Crystal & Symmetry & Case & Theory & Remark & Result \\
\hline
Ba2SrMg3 & P4/mmm & - & ML-r2SCAN & - & elastic shear modulus 11.4 GPa \\
Sm2Rh3Zn6 intermetallic & C2/m, #12 & - & ML-r2SCAN & - & E_form -0.53 eV atom⁻¹ \\
CoFeSeO6 & P-31c & - & ML-r2SCAN+U & - & estimated energy band gap 1.87 eV \\
PuV2SnO9 (plutonium vanadium tin oxide) & Pa-3, #205 & - & ML-r2SCAN & - & clamped-ion dielectric permittivity ε(∞) 3.88 \\
SrZrxTi1−xO3 (x = 0.75)/PbHfO3 heterostructure, coherently strained to (001)-oriented Y0.5Bi0.5LuO3 & - & - & an ML model of a dielectric-dependent hybrid + spin-orbit coupling & this method failed a lab check & valence band discontinuity ΔE_v (positive if higher in SrZr0.75Ti0.25O3) -1.00 eV \\
P-3m1 PtSe2(0001) on P-6m2 InSe(0001), fit 2 & - & - & ML-r2SCAN+rVV10 with HSE06 band edges & this method failed a lab check & n-type Schottky barrier 0.29 eV \\
Na3MgP (sodium magnesium phosphide) & P-3m1, #164 & (10-11) surface & ML-r2SCAN & - & work function 2.51 eV \\
β-AlGaO3/β-(AlxGa1−x)2O3 (x = 0.75) heterostructure, coherently strained to (010)-oriented β-Ga2O3 & - & - & an ML model of a dielectric-dependent hybrid + spin-orbit coupling & this method failed a lab check & valence band discontinuity ΔE_v (positive if higher in β-AlGaO3) 0.13 eV \\
amorphous Si41B30Al29 oxide & - & - & ML-r2SCAN with HSE06's shift & a learned potential made the glass; this method failed a lab check & estimated optical gap E_opt from Tauc extrapolation 7.00 eV \\
Ti12V4CrSi4Ir15W2 & P1 & (-111) surface & ML-r2SCAN & - & r²SCAN ΔE_ads(H) -1.06 eV \\
Cs2ReH9 (cesium rhenium hydride) & P-62m, #189 & - & ML-HSE06 & - & estimated energy band gap 6.14 eV \\
amorphous Zr–Al–B–O (29.6 at.% Zr, 2.4 at.% Al, 2 at.% B and 65.9 at.% O) & - & - & ML-r2SCAN & a learned potential made the glass & static dielectric constant 22.0 \\
NaTm(SeO4)2 & P-1, #2 & - & ML-HSE06 & 4f levels left out & estimated energy band gap 5.62 eV \\
GeBSbPbS5 & P21, #4 & - & ML-r2SCAN+rVV10 & - & effective mass of a hole (m*_h) 1.41 m_0 \\
Sc2Cu2Sn intermetallic & P4/mbm, #127 & - & ML-r2SCAN & - & E_form -0.45 eV atom⁻¹ \\
Y solute in Ag at 550 K & - & - & ML-r2SCAN & - & grain boundary segregation free energy -0.42 eV \\